Predictions of a model fitted to DFT for materials that may not exist (not simulated directly)

With ML-r2SCAN with HSE06 band edges, we obtain for the HfGe2/Si(100) metal-semiconductor junction, with N segregated at the interface (remark: this method failed a lab check) an electron Schottky barrier of 0.32 eV.

With ML-r2SCAN+rVV10, we obtain for a film of RbO(011) on NaInSe2(10-14) (remark: this method failed a lab check) an interface separation energy of 0.26 J/m².

Calculations on Gd9Y5MoO25 (R3m) with ML-r2SCAN+rVV10 yield an effective mass of electrons of 8.4 m_0.

Calculations on Dy4TaC4 (11-2) (C2/m) with ML-r²SCAN yield a WF of 3.11 eV.

With ML-r2SCAN+rVV10, we obtain for the (010) surface of Pd3PtInZn (Pmn21) a γ_surf of 1.74 J/m².

With ML-r2SCAN+rVV10, we obtain for TeP6Se11 (P2_1/c) a direction-averaged phonon thermal conductivity of the isotopically pure crystal at 300 K from the Boltzmann transport equation with r2SCAN of 0.72 W m-1 K-1.

With ML-r²SCAN, we obtain for amorphous SiO2/HfO2 with a mixed-oxide dipole layer (75% Eu, 25% Ca) (remark: a learned potential made the glass; this method failed a lab check; the HfO2 is largely crystalline) a gate threshold voltage shift of -0.537 V.

With ML-r²SCAN, we obtain for Li2LaAlSe4 (R3) a valence-band hole effective mass of 1.00 m_0.